ML-r2SCAN+rVV10 with HSE06 band edges gives P63/mmc Li3P(0001) on Fm-3m K2O(111) a valence offset (film less substrate) of 1.31 eV.